Estimated by a model fitted to DFT

HfZrO4 (Pc), P on Hf's site next to interstitial F, an ordered alloy / surrogate HSE06 / complex binding energy with E_F at the conduction band's bottom 0.26 eV
monoclinic HfO2, nearest-neighbor pair of an extra, interstitial fluorine atom and an arsenic atom occupying an oxygen site / ML-HSE06 / binding energy of the complex formed via As_O(-1) + F_i(-1) → As_O–F_i(-2) 0.27 eV
monoclinic ZrO2, Be on Zr's site next to La on Zr's site / ML-predicted HSE06 / binding energy in the neutral charge state 1.79 eV
θ-Al2O3 (C2/m), nearest-neighbour configuration of a vacancy on the O sublattice and the Mn interstitial / ML-estimated HSE06 / binding energy for E_F pinned at the valence band's top -2.41 eV